Mg2Rh4Co2B in I4/mmm by ML-r2SCAN -> resistivity times mean free path along worst axis 18.4 ×10⁻¹⁶ Ω m²
ScTi11AlSn2 in I4mm by ML-r2SCAN -> permittivity at 633 nm (ε2) 20.4
Te8NbRe2 in Imma by ML-r2SCAN -> elastic constant (C33) 63 GPa
LaCo2Au in P4/mmm by ML-r2SCAN -> reflectance (650 nm) 56.2 %
Na(HgO2)F2 in Cmcm by ML-r2SCAN shifted to the HSE06 gap -> efficiency of an ideal solar cell 0.5 μm thick by direct absorption 8.4 %
Tb2S2BrCl in Pmm2 by ML-r2SCAN+rVV10 shifted to the HSE06 gap -> efficiency of an ideal solar cell 0.5 μm thick by direct absorption 0.2 %
Ca2AuAl3 in Fmmm by ML-r2SCAN -> cohesive energy with spin-orbit coupling 3.56 eV/atom
SbI3Br2Cl6 in P-1 by ML-HSE06 -> estimated least direct gap with spin-orbit coupling 2.05 eV
SrGa2Ni in Pnma by ML-r2SCAN -> absorption of a small sphere in water (700 to 1350 nm) 6.07 μm²/μm³
Mg2GaGe in P63/mmc by ML-r2SCAN -> interband ε2 (2 eV) 26.9
CsK3Co3SbF16 in Cmmm, at a temperature of 300 K by ML-r2SCAN -> lattice thermal conductivity (c) 0.96 W/(m K)
Li9Ca6ZnW5O24 in C2/m, at a temperature of 300 K by ML-r2SCAN+U -> median speed (heat carriers) 3.12 km/s
Ni12InZn3 in P4/mmm by ML-r2SCAN -> interband ε2 (0.5 eV) 80
Ba2CrO3H in P4/nmm by ML-r2SCAN+U -> Young's modulus 117 GPa
Ca2Pt in P-62m by ML-r2SCAN -> reflectance (550 nm) 57.8 %
La2ZnGaPd in Cmmm by ML-r2SCAN -> elastic constant (C12) 48 GPa